| compound | symmetry | system | method | E_vac − EF [eV] |
|---|---|---|---|---|
| Ti2Tl2C | Im-3m | (411) surface | ML-DFT-r2SCAN | 3.8 |
| LiGa | P4/mmm | (201) surface | ML-r2SCAN+rVV10 | 3.5 |